Approximate values from a learned model for materials that may not exist (not calculations).

LiNiGa2 (space group Fm-3m) | ML-r2SCAN+rVV10 | absolute spin polarisation at the Fermi level 5.0 %
GaNiSe2 (space group I-42d, no. 122) | ML-r2SCAN meta-GGA | absolute value of the hydrostatic piezoelectric charge coefficient 0.02 pC/N
NbTi11 (space group Cmmm, no. 65) | ML-r2SCAN meta-GGA | reflectance at 633 nm 54.0 %
In0.3125Al0.6875P/ZnSe0.8125Te0.1875 on In0.962Ga0.038P(110) | ML-HSE06+SOC | predicted Eg(In0.3125Al0.6875P) 1.76 eV